Task: estimate the ML-r2SCAN result for Sn2CoPt (Fm-3m).
Answer: maximum local magnetic moment 1.58 μ_B